{"compound": "trigonal VAuZn", "space_group": "No. 164", "method": "ML-r²SCAN", "vibrational contribution to the free energy at 1000 K [meV atom⁻¹]": -437}
{"compound": "trigonal BaMn2Bi2", "space_group": "No. 164", "method": "ML-r²SCAN+rVV10", "vibrational contribution to the free energy at 1000 K [meV atom⁻¹]": -525}
{"compound": "tetragonal Gd3Ge6N11", "space_group": "No. 100", "method": "ML-r²SCAN", "vibrational contribution to the free energy at 1000 K [meV atom⁻¹]": -201}
{"compound": "rhombohedral Cu2MgSe2", "space_group": "No. 166", "method": "ML-r²SCAN", "vibrational contribution to the free energy at 1000 K [meV atom⁻¹]": -448}
{"compound": "trigonal ZrAu2As2", "space_group": "No. 164", "method": "ML-r²SCAN", "vibrational contribution to the free energy at 1000 K [meV atom⁻¹]": -501}
{"compound": "Ba2LuVO6", "space_group": "Fm-3m", "method": "ML-r²SCAN", "vibrational contribution to the free energy at 1000 K [meV atom⁻¹]": -282}
{"compound": "TiW12", "space_group": "Fm-3m", "method": "ML-r²SCAN", "vibrational contribution to the free energy at 1000 K [meV atom⁻¹]": -372}
{"compound": "orthorhombic LaAuSe2", "space_group": "No. 31", "method": "ML-r²SCAN+rVV10", "vibrational contribution to the free energy at 1000 K [meV atom⁻¹]": -526}
{"compound": "triclinic CsRb3Ge2N4", "space_group": "No. 1", "method": "ML-r²SCAN", "vibrational contribution to the free energy at 1000 K [meV atom⁻¹]": -354}
{"compound": "Ac2InN3", "space_group": "C2/c", "method": "ML-r²SCAN", "vibrational contribution to the free energy at 1000 K [meV atom⁻¹]": -340}
{"compound": "tetragonal Li2Cu2O(SeO4)2", "space_group": "No. 77", "method": "ML-r²SCAN", "vibrational contribution to the free energy at 1000 K [meV atom⁻¹]": -213}
{"compound": "BaIn2", "space_group": "P63/mmc", "method": "ML-r²SCAN", "vibrational contribution to the free energy at 1000 K [meV atom⁻¹]": -554}